ML-r2SCAN predicts that AlIrSe3 [#62] has a calculated density of 6.41 g cm⁻³.
ML-r2SCAN gives La3Ti2Si5NiSn9 [#38] a calculated density of 6.53 g cm⁻³.